# Learned estimates of DFT results for materials that may not exist

When N vacancy in BaP2N4 in P6322 is calculated with ML-r²SCAN with HSE06 band edges (remark: further charges may be stable), the transition level above valence band (0/-1) is 2.88 eV. When an In-on-Ge substitution in orthorhombic dicalcium germanide is calculated with ML-r²SCAN with HSE06 band edges (remark: further charges may be stable), the transition level above valence band (0/-1) is 0.28 eV. When H in an interstitial position in ordered Hf$_{0.5}$Ti$_{0.5}$O$_{2}$ in I4$_{1}$/a, #88 is calculated with ML-HSE06 (remark: further charges may be stable), the transition level above valence band (0/-1) is 4.48 eV. When a Mg interstitial in HfMgSe$_{3}$ in P-31m, #162 is calculated with ML-HSE06 (remark: further charges may be stable), the transition level above valence band (0/-1) is 1.97 eV. When an As-site vacancy in AsSb$_{3}$Se$_{6}$ in Cm, #8 is calculated with ML-r²SCAN+rVV10 with HSE06 band edges (remark: further charges may be stable), the transition level above valence band (0/-1) is 0.05 eV. When the Cl$_{i}$ defect in trigonal Ce1 Cl6 Li1 Na1 in P$\bar{3}$1c, No. 163 is calculated with ML-DD-RSH-CAM (remark: further charges may be stable), the transition level above valence band (0/-1) is 3.21 eV. We ran ML-HSE06 on a Fe-on-Hf substitution in Na$_{2}$HfF$_{6}$ (sodium hexafluorohafnate) in P-3m1, #164 (remark: further charges may be stable) and found that its transition level above valence band (0/-1) is 2.94 eV. When a Mn-on-Mg substitution in HfMgN$_{2}$ in I4$_{1}$/amd, #141 is calculated with ML-r²SCAN with HSE06 band edges (remark: further charges may be stable), the transition level above valence band (0/-1) is 2.13 eV. We ran ML-DD-RSH-CAM on an Y-on-Sr substitution in Ca$_{3}$N$_{4}$SrTi in I4$_{1}$/a, #88 (remark: further charges may be stable) and found that its transition level above valence band (0/-1) is 3.56 eV. We ran ML-DD-RSH-CAM on a Te-site vacancy in AlSiTe$_{3}$ in Pnma, #62 (remark: further charges may be stable) and found that its transition level above valence band (0/-1) is 1.37 eV. When a Ni-on-vanadium substitution in F$_{9}$V$_{2}$ in P2$_{1}$/c, #14 is calculated with ML-HSE06 (remark: further charges may be stable), the transition level above valence band (0/-1) is 1.85 eV. We ran ML-DD-RSH-CAM on a Ge-on-P substitution in KNa$_{2}$P in Fm-3m, #225 (remark: further charges may be stable) and found that its transition level above valence band (0/-1) is 1.58 eV. When a Mg-on-Cs antisite defect in BiCsMgSe$_{3}$ in P1, #1 is calculated with ML-HSE06 (remark: further charges may be stable), the transition level above valence band (0/-1) is 1.92 eV. We ran ML-r²SCAN with HSE06 band edges on an In-on-S antisite defect in In$_{5}$KS$_{7}$ in P2$_{1}$/m, #11 (remark: further charges may be stable) and found that its transition level above valence band (0/-1) is 1.39 eV. When a N-on-O substitution in BeCu$_{2}$InO$_{4}$ in P-3m1, #164 is calculated with ML-r²SCAN with HSE06 band edges (remark: further charges may be stable), the transition level above valence band (0/-1) is 0.67 eV. When a N-on-Te substitution in O$_{26}$Sr$_{27}$Te in Fm-3m, #225 is calculated with ML-HSE06 (remark: further charges may be stable), the transition level above valence band (0/-1) is 1.92 eV. We ran ML-HSE06 on a F-on-O substitution in Ca$_{2}$Ta$_{2}$O$_{7}$ (calcium pyrotantalate) in C2/m, #12 (remark: further charges may be stable) and found that its transition level above valence band (0/-1) is 5.59 eV. When a N-on-Se substitution in olivine-type GeMg$_{2}$Se$_{4}$ is calculated with ML-r²SCAN with HSE06 band edges (remark: further charges may be stable), the transition level above valence band (0/-1) is 0.43 eV. When a Si-on-vanadium substitution in O$_{11}$Se$_{2}$V$_{2}$ in C2/c, #15 is calculated with ML-DD-RSH-CAM (remark: further charges may be stable), the transition level above valence band (0/-1) is 4.36 eV. When an O-site vacancy in LuTaO$_{4}$ (lutetium tantalate) in P2/c, #13 is calculated with ML-HSE06 (remark: further charges may be stable), the transition level above valence band (0/-1) is 5.06 eV. When a Ni-on-Sn substitution in ordered ZnSnAs$_{1.5}$P$_{0.5}$ in C2, #5 is calculated with ML-r²SCAN+rVV10 with HSE06 band edges (remark: further charges may be stable), the transition level above valence band (0/-1) is 0.27 eV. We ran ML-r²SCAN with HSE06 band edges on Li on Mg's site in AgMg2GaS4 in I-42m (remark: further charges may be stable) and found that its transition level above valence band (0/-1) is 0.80 eV. We ran ML-HSE06 on an O-on-Sb substitution in BiMgSbSr$_{2}$ in Cmc2$_{1}$, #36 (remark: further charges may be stable) and found that its transition level above valence band (0/-1) is 1.12 eV. We ran ML-HSE06 on Li on Mg's site in MgCdTe2 in R3m (remark: further charges may be stable) and found that its transition level above valence band (0/-1) is 0.16 eV. We ran ML-r²SCAN with HSE06 band edges on a Pt-on-Tb substitution in FSTb in P4/nmm, #129 (remark: further charges may be stable; 4f levels left out) and found that its transition level above valence band (0/-1) is 1.03 eV. When Cu on Zn's site in MgZn2Te3 in Cc is calculated with ML-HSE06 (remark: further charges may be stable), the transition level above valence band (0/-1) is 0.36 eV. We ran ML-DD-RSH-CAM on a K-on-Ba substitution in B$_{6}$Ba$_{7}$O$_{18}$Zr in R-3, #148 (remark: further charges may be stable) and found that its transition level above valence band (0/-1) is 2.22 eV. We ran ML-HSE06 on interstitial B in GaB3N4 in Pm (remark: further charges may be stable) and found that its transition level above valence band (0/-1) is 3.71 eV. When a N-on-Te substitution in Ag$_{2}$CdGeSe$_{2}$Te$_{2}$ in C2, #5 is calculated with ML-r²SCAN+rVV10 with HSE06 band edges (remark: further charges may be stable), the transition level above valence band (0/-1) is 0.05 eV. When an As-on-Se substitution in Cu$_{2}$HgSe$_{4}$Si in Pmn2$_{1}$, #31 is calculated with ML-DD-RSH-CAM (remark: further charges may be stable), the transition level above valence band (0/-1) is 0.73 eV. We ran ML-HSE06 on Lu on Al's site in AlN in Fm-3m (remark: further charges may be stable) and found that its transition level above valence band (0/-1) is 5.90 eV.